All results below come from a machine-learned surrogate that estimates what the named method would give; none is a calculation or measurement. Some random noise has been added.

With exchange and correlation described by ML-estimated DFT (r2SCAN), the impurity-modified work of separation for Pt(111)/WO3(001) (monoclinic tungsten trioxide type) with 12.0 atoms/nm² of S between film and substrate (remark: not checked against measurements) is 0.1 J/m^2.
The ML-estimated DFT (r2SCAN) data give the relaxed interfacial work of separation for Cu(111) on TeO2(101) (paratellurite type) with C impurities at 1.3e15 cm⁻² trapped beneath the film (remark: not checked against measurements) as 0.2 J/m^2.
Within ML-estimated DFT (r2SCAN), the relaxed work of separation (cost per unit area of detaching the film, with the impurity on the more favourable face) for Cu(111) in contact with TiO2(110) (rutile structure) across an interface containing 1.2e15 atoms/cm² of B (remark: not checked against measurements) comes to about 0.9 J/m^2.
When CuZn(110)/Ni2Si(210) (Co2Si type) with a sheet density of 1.2e15 Mn atoms per cm² between film and substrate (remark: this method has passed no lab check, and failed one on pairs that react) is treated with ML-estimated r²SCAN+rVV10, the work of separation (relaxed, with the impurity staying on whichever surface gives the lower energy) is 3.37 J/m^2.
When CuZn(110) on CoSi2(111) (fluorite type) with F impurities at 9.2e14 cm⁻² trapped beneath the film (remark: not checked against measurements) is treated with ML-estimated DFT (r2SCAN), the relaxed work of separation (impurity left on the energetically preferred surface) is 0.2 J/m^2.
Entry for the In(101)-on-Sr-terminated SrVO3(001) (cubic perovskite type) interface carrying S impurities at 1.2e15 cm⁻² (remark: not checked against measurements): ML-estimated DFT (r2SCAN) relaxed work of separation (impurity left on the energetically preferred surface) = 0.7 J/m^2.
In the ML-estimated r²SCAN+rVV10 description of a layer of W(110) on a substrate of Sr-terminated SrVO3(001) (cubic perovskite type) with O at 0.83 monolayer coverage sandwiched between them (remark: this method has passed no lab check, and failed one on pairs that react), the work of separation (relaxed, with the impurity staying on whichever surface gives the lower energy) is 1.6 J/m^2.
ML-estimated r²SCAN+rVV10 predicts the relaxed separation energy per unit area for Ni(001) deposited over a sheet density of 9.9e14 O atoms per cm² on ZrO2(101) (tetragonal zirconia structure) (remark: this method failed a lab check: a work of adhesion's change between two substrates) to be 0.93 J/m^2.
Entry for an interface holding O at a dose of 5.0e14 cm^-2 between TiN(001) and Ni2B(101) (CuAl2 type) (remark: not checked against measurements): ML-estimated DFT (r2SCAN) relaxed work of separation = 1.2 J/m^2.
The ML-estimated DFT (r2SCAN) impurity-modified work of separation for Cu(001) deposited over 6.0e14 Cl atoms per square centimetre on V-terminated V2AlC(0001) (211 MAX type) (remark: not checked against measurements) is 0.17 J/m^2.
The table lists the ML-estimated r²SCAN+rVV10 relaxed work of adhesion for the W(110)/HfO2(110) (polar orthorhombic hafnia structure) junction incorporating 7.5e14 atoms/cm² of S (remark: this method failed a lab check: a work of adhesion's change between two substrates) as about 0.6 J/m^2.
Question: For Rh(001) in contact with In2O3(110) (bixbyite structure) across an interface containing P at a dose of 1.2e15 cm^-2 (remark: this method failed a lab check: a work of adhesion's change between two substrates), what is the relaxed work of adhesion in ML-estimated r²SCAN+rVV10? Answer: 1.42 J/m^2.
Note on ZrO2(210) (polar orthorhombic hafnia structure) covered first with B at 1/3 monolayer coverage and then with Mo(110) (remark: this method failed a lab check: a work of adhesion's change between two substrates): impurity-modified work of separation with ML-estimated r²SCAN+rVV10 is about 2.0 J/m^2.
In the case of a film of Ag(111) on ReB2(11-20) (rhenium diboride type) with S at a coverage of 1/3 ML at the interface (remark: this method has passed no lab check, and failed one on pairs that react), the relaxed work of separation (cost per unit area of detaching the film, with the impurity on the more favourable face) from ML-estimated r²SCAN+rVV10 is about 1.05 J/m^2.
For the Pb(001)/Sn-terminated Zr2SnC(0001) (211 MAX type) boundary decorated with an amount of C equivalent to 0.91 ML (remark: this method has passed no lab check, and failed one on pairs that react), we find the ML-estimated r²SCAN+rVV10 relaxed work of adhesion to be 1.1 J/m^2.
In this work, the relaxed work of separation (cost per unit area of detaching the film, with the impurity on the more favourable face) for Pd(111) in contact with PtCoO2(01-12) (delafossite type) across an interface containing 1.2e15 atoms/cm² of F (remark: not checked against measurements) at the ML-estimated DFT (r2SCAN) level is 2.0 J/m^2.
